compound, symmetry, system, method, remark, result
β-Al0.25In0.25Ga1.5O3/β-Al0.75In0.5Ga0.75O3 on β-Al0.5In0.25Ga1.25O3(010), -, -, an ML model of a dielectric-dependent hybrid + SOC, this method failed a lab check, VBM of β-Al0.25In0.25Ga1.5O3 relative to β-Al0.75In0.5Ga0.75O3 -0.02 eV
single-layer h-BN/Pd(100), -, -, ML-r²SCAN+rVV10, -, work per unit area to rigidly separate the interface 0.62 J m-2
In0.1875Ga0.8125As0.5625P0.4375/In0.5Ga0.5As0.1875P0.8125 heterostructure on In0.125Ga0.875As(001), -, -, ML-HSE06 + SOC, this method failed a lab check, CBM of In0.5Ga0.5As0.1875P0.8125 relative to In0.1875Ga0.8125As0.5625P0.4375 0.03 eV
SrAl4Sb2O12, I4/m, -, ML-r²SCAN, without LO-TO splitting, ω_max(Γ) 837 cm^-1
CsYGeS4, No. 4, V_Ge, ML-HSE06, further charges may be stable, (0/−) defect level above the top of the valence band 2.24 eV
tetragonal CdSiAs2(110)/HfO2(010) (Pbca) interface, -, -, ML-r²SCAN+rVV10 with HSE06 band edges, -, VBM of CdSiAs2 relative to HfO2 3.80 eV
Fr4Rb3Tl2Re3F24, No. 148, -, ML-HSE06, -, high-frequency dielectric constant 2.28
InGaP (56.25% In)/In0.3125Al0.6875As0.4375Sb0.5625 heterostructure on GaAs(110), -, -, ML-HSE06 + SOC, this method failed a lab check, VBM of In0.5625Ga0.4375P relative to In0.3125Al0.6875As0.4375Sb0.5625 -1.03 eV
NiFeVO4, No. 5, "one nickel and one vanadium atom with their lattice sites swapped, charge: 0", ML-r²SCAN, -, formation energy of a close antisite pair 0.48 eV
ordered GaAs0.875P0.125, No. 216, O_P, ML-DD-RSH-CAM, further charges may be stable, (0/−) defect level above the top of the valence band 1.17 eV
amorphous (Al0.56Y0.37Sc0.07)2O3, -, -, ML-r²SCAN, a learned potential made the glass, static relative permittivity 13.0
single-layer SnS2/As(01-12), -, -, ML-r²SCAN+rVV10 with HSE06 band edges, this method failed a lab check, barrier height ΦBn 0.22 eV
NaCoTaO4, No. 81, -, ML-r²SCAN+U, without LO-TO splitting, ω_max(Γ) 857 cm^-1
Pt2Si contact on α-Ga2O3(0001), -, -, ML-r²SCAN, -, specific interfacial energy 0.42 J m-2
zircon-type ytterbium arsenate, -, -, ML-r²SCAN, -, electron effective mass m* 36 m_0
La2Ru3Zn, No. 1, -, ML-r²SCAN, -, K0 109 GPa
amorphous tellurium potassium phosphorus oxide (Te0.6K0.21P0.19O1.78), -, -, ML-r²SCAN+rVV10, a learned potential made the glass, energy of formation -1.55 eV atom⁻¹
amorphous TiMg, -, -, ML-r²SCAN, a learned potential made the glass, ρ 3.13 g/cc
Ca5Ti2N6, No. 15, -, ML-r²SCAN, -, "isotropic average of the lattice thermal conductivity tensor at 300 K without isotopic disorder (phonon Boltzmann equation, r2SCAN meta-GGA) 2.73 W m⁻¹ K⁻¹"
Zr6ZnP7Pd6Ru, No. 36, -, ML-r²SCAN, -, formation energy per atom -1.07 eV atom⁻¹
Sc5Ru3, I-4, -, ML-r²SCAN, -, formation energy per atom -0.46 eV atom⁻¹
KAmGeS4, No. 4, -, ML-HSE06, -, predicted band gap 1.95 eV
FeHf3 on amorphous Al2O3, -, -, ML-r²SCAN, a learned potential made the glass, unrelaxed Wad 3.55 J m-2
Pd(001) on top of YPO4(100) (zircon type), -, -, ML-r²SCAN+rVV10, this method failed a lab check, ideal work of separation (W_sep) 0.91 J m-2